According to ML-HSE06+SOC, the interface of InGaAs (6.25% In) with Si0.0625Ge0.875Sn0.0625 on a (001) GaAs substrate (remark: this method failed a lab check) has an electron barrier from the first layer into the second of 0.06 eV.
At the ML-r2SCAN level, ordered Y2Se0.5S2.5 (Pmmn) shows an electronic permittivity by r2SCAN of 6.03.
At the ML-r2SCAN level, CsIr3O6 (Cmcm) shows a bulk modulus of 59 GPa.
According to ML-HSE06, the point defect Mn_Ge in ordered Ge0.3125Si0.6875 (Cm) (remark: further charges may be stable) has a transition level above valence band (0/-1) of 0.49 eV.
According to ML-r2SCAN+rVV10, NiSb(0001) grown on YAlO3(110), lattice match 3 (remark: this method failed a lab check) has a work of separation of 1.58 J/m².
According to ML-HSE06+SOC, the interface of Al0.125Ga0.875As0.9375P0.0625 with In0.8125Al0.1875As0.3125P0.6875 on a (110) GaAs substrate (remark: this method failed a lab check) has a hole barrier from the first layer into the second of 0.07 eV.
According to ML-HSE06, CaLaYSe4 (I-42m) has a predicted band gap of 2.02 eV.
At the ML-r2SCAN with HSE06's shift level, amorphous La42.5Hf3.7O18.8N34.9 (remark: a learned potential made the glass; this method failed a lab check) shows a predicted Tauc gap of 2.55 eV.
At the ML-r2SCAN level, SrAlS2F (P4/mmm) shows an electronic permittivity of 4.66.
At the ML-HSE06 level, the point defect Cl_Se in BiRhSe (P2_13) (remark: further charges may be stable) shows a transition level above valence band (+1/0) of 0.67 eV.
According to ML-HSE06+SOC, the interface of In0.625Al0.375As0.3125P0.6875 with InGaP (37.5% In) on a (001) GaAs substrate (remark: this method failed a lab check) has a hole barrier from the first layer into the second of 0.06 eV.
At the ML-r2SCAN level, PbGe2O5 (Cmmm) shows a bulk modulus of 157 GPa.